# Machine-learning estimates for materials that may not exist (not calculations)

Ga12O17F(111) surface [Cm] by an ML model of the study of adsorption in HSE06 (starting from r2SCAN's structures) → CO adsorption energy (HSE06) -0.60 eV